At the ML-r²SCAN+rVV10 level, YGa3Br12 in P3121 shows a bulk modulus of 10 GPa.